Calculated results with some random noise added

Formula  Symmetry  Case  Theory  Remark  Result
o-HfO₂  No. 29  C(O)–C(O) complex  approximate DFT-HSE06  C_O–C_O(+4) may not be converged; a level of C_O–C_O may be missing  binding energy of the complex (positive = bound) for C(O)²⁺ + C(O)²⁺ -> (C(O)–C(O))⁴⁺ 4.36 eV
alpha-Al₂O₃  -  Hf(Al)–Hf(Al) complex  approximate DFT-HSE06  -  binding energy of the complex (positive = bound) for neutral pair from neutral constituents 1.41 eV